Learned estimates of DFT results for known or invented materials (not calculations):

ML-DFT (r2SCAN) run on SrMgIn₂O₅ in Pbam finished: effective mass (holes) = 2.59 mₑ
ML-DFT (r2SCAN) run on Sr₃Zn₃Fe₁₃Si₃Pt₃ in Pmm2 finished: ρ(300 K) = 52 uOhm cm
ML-r2SCAN+rVV10 run on Fr₃Sn₂₁Ge₈Se₂₈S₃ in P2/c finished: predicted E_gap = 0.00 eV
ML-r2SCAN+rVV10 run on amorphous Nb57Ti20W14Si9 oxide (remark: a learned potential made the glass) finished: Young's modulus = 62 GPa
ML-r2SCAN and HSE06 run on copper(II) hexafluorozirconate in P-1 finished: static dielectric constant = 7.0
ML-DFT (r2SCAN) run on BaMnZn₂AgP₃ in P4/nmm finished: bulk elastic modulus = 68 GPa
ML-r2SCAN+U run on lithium iron fluorosulphate in C2/m (remark: without LO-TO splitting) finished: highest optical phonon frequency at Γ = 1194 1/cm
ML-r2SCAN+rVV10 with HSE06 band edges run on ZnTiO₃(0001) covered by Pb(111) finished: Schottky barrier height for electrons = 1.83 eV